aluminum niobate (Cmc2₁, orthorhombic) / ML-r²SCAN / formation energy per atom: -3.01 eV atom⁻¹
In₅Rb₆Sb₇ (C2, monoclinic), (100) surface plane / ML-r²SCAN+rVV10 / ionization potential: 2.58 eV
BaTaF7 (Pa-3), La on Ba's site, in the growth that favours it most / ML-r²SCAN with HSE06 band edges (remark: further charges may be stable) / defect formation enthalpy with the Fermi energy at midgap: -2.03 eV
amorphous Y52Si48 oxynitride with 12% N / ML-r²SCAN (remark: a learned potential made the glass) / estimated E_g including tail states: 3.92 eV